The ML-estimated elastic constant C33 of Cs3Li3Ni2F10 equals 78 GPa.